Values estimated by a neural network for real and hypothetical materials (not simulated directly)

When the (01-12) surface of Sr3Ca2Ge2N6 (P31) (from the bulk band edges) is calculated with ML-HSE06, the ionization potential is 3.47 eV.